## Ca4Au5Zn (space group P4/mmm)
ML-r2SCAN results
Drude plasma energy ħΩ_p: 5.9 eV

## Al$_8$Fe$_4$Zr (space group I4/mmm, tetragonal)
ML-r2SCAN results
Drude plasma energy ħΩ_p: 3.7 eV

## Bi$_5$VHf$_9$ (space group P2/c, monoclinic)
ML-r2SCAN+rVV10, from the Fermi surface results
mean intraband plasma frequency: 2.0 eV

## TiRu6Pt5 (space group Cmcm)
ML-r2SCAN results
Drude plasma energy ħΩ_p: 4.2 eV

## AlGa$_2$Nb$_2$PdZr$_3$ (space group Amm2, orthorhombic)
ML-r2SCAN results
Drude plasma energy ħΩ_p: 2.7 eV

## CrCoSr$_2$O$_6$ (space group Cmmm, orthorhombic)
ML-r2SCAN+U results
Drude plasma energy ħΩ_p: 1.7 eV

## La2LuScTi2Mo2 (space group P42/n)
ML-r2SCAN results
Drude plasma energy ħΩ_p: 2.6 eV

## Sc8Al7Cu2Ni3 (space group Fmm2)
ML-r2SCAN results
Drude plasma energy ħΩ_p: 2.7 eV

## ZrSc$_6$N$_7$ (space group I4/mmm, tetragonal)
ML-r2SCAN, from the Fermi surface results
mean intraband plasma frequency: 3.7 eV

## manganese ditelluride (space group Pnma, orthorhombic)
ML-r2SCAN results
Drude plasma energy ħΩ_p: 2.5 eV

## Mg15Zr (space group P-6m2)
ML-r2SCAN results
Drude plasma energy ħΩ_p: 3.8 eV

## Sc$_3$GaSi$_2$Ag$_5$Sn$_2$ (space group Ibam, orthorhombic)
ML-r2SCAN results
Drude plasma energy ħΩ_p: 3.1 eV

## Bi$_4$Ag$_3$Sr$_2$ (space group Ibam, orthorhombic)
ML-r2SCAN results
Drude plasma energy ħΩ_p: 3.1 eV

## GaFe$_5$Ti$_2$C$_2$ (space group P4/mbm, tetragonal)
ML-r2SCAN results
Drude plasma energy ħΩ_p: 2.0 eV

## GaIn$_3$Ba$_3$ (space group C2/m, monoclinic)
ML-r2SCAN results
intraband plasma energy at the r2SCAN level: 2.1 eV

## Rh$_2$NiSc$_6$ (space group Fmmm, orthorhombic)
ML-r2SCAN results
Drude plasma energy ħΩ_p: 3.1 eV

## Pr2ZrScGaSiC2 (space group P-6m2)
ML-r2SCAN results
Drude plasma energy ħΩ_p: 3.5 eV

## Fe2NiCu (space group P4mm)
ML-r2SCAN results
Drude plasma energy ħΩ_p: 6.3 eV

## SnBi$_6$O$_{12}$ (space group R$\bar{3}$, rhombohedral)
ML-r2SCAN results
Drude plasma energy ħΩ_p: 1.2 eV

## Sr2Ti15Zn4Rh2 (space group C2)
ML-r2SCAN results
Drude plasma energy ħΩ_p: 1.5 eV

## Sr8PdPtAu2 (space group P2/m)
ML-r2SCAN results
Drude plasma energy ħΩ_p: 2.3 eV

## Ni$_3$BiSb$_4$Pd$_{20}$ (space group P4$_2$/mmc, tetragonal)
ML-r2SCAN results
Drude plasma energy ħΩ_p: 2.5 eV

## SrYPd2Ga2 (space group C2/m)
ML-r2SCAN results
Drude plasma energy ħΩ_p: 3.8 eV

## Nb$_{32}$C$_3$ (space group P2/m, monoclinic)
ML-r2SCAN results
Drude plasma energy ħΩ_p: 4.2 eV